Approximate values: calculated results with some random noise added.

Note that the approximate r²SCAN with HSE06 band edges Ec − EF at the interface for TaN on Ge(001) (remark: this method failed its lab check) is about 0.34 eV.
For a Pm-3m MgAu(100) contact to Ia-3d Y3Al5O12(100) (remark: this method failed a lab check: a barrier's change between two metals on one substrate), approximate r²SCAN+rVV10 with HSE06 band edges gives the Ec − EF at the interface as about 1.17 eV.
The approximate r²SCAN+rVV10 with HSE06 band edges prediction for the Ec − EF at the interface of Co(0001) on ZnO(10−10) (wurtzite structure) is -0.05 eV.
The approximate r²SCAN+rVV10 with HSE06 band edges result for the Ec − EF at the interface of Mg(0001) on CaF2(111) is about 2.3 eV.
Next is the Ca–CdS(0001) interface (remark: this method failed a lab check: a barrier's change between two contacts on one III–V crystal; this method failed a lab check: a barrier's change between two nitrides or other such compounds on Si or Ge), where approximate r²SCAN with HSE06 band edges puts the Ec − EF at the interface at -0.5 eV.
The approximate r²SCAN with HSE06 band edges data give the Ec − EF at the interface for ScPd3 on β-Ga2O3(100) (remark: this method failed its lab check) as about 0.7 eV.
Here the Ec − EF at the interface for R-3m Bi3Se4(0001) on Pnma GeS(100) (remark: this method failed a lab check: a barrier's change between two metals on one substrate) is given by approximate r²SCAN+rVV10 with HSE06 band edges as 0.86 eV.
